crystal  space group  theory  predicted band-gap energy [eV]
monoclinic MnSrRbBr5  C2/c, No. 15  ML-r2SCAN+U  4.37
rhombohedral Ni8VAl3Nb3Li9  R-3m, No. 166  ML-r²SCAN  0.00